formula  space group  theory  result
Cu₃O₄Pu  No. 139  ML-r2SCAN  energy separation to the next conduction band of the same spin 0.0 eV
Na2SnBr6  P4/mnc  ML-HSE06  birefringence 0.02